SmFSn (P-62m) / ML-DFT (r2SCAN) / volume 21.3 Å³ per atom
triclinic In5As4RhSe3O28 (P-1, no. 2) / ML-r2SCAN+rVV10 / volume 13.4 Å³ per atom
orthorhombic K2Li3Tm3Br2Cl14 (Cmmm, no. 65) / ML-r2SCAN+rVV10 / volume 27.0 Å³ per atom
orthorhombic Ta3Nb9InFe3Ru10 (Cmmm, no. 65) / ML-DFT (r2SCAN) / volume 15.4 Å³ per atom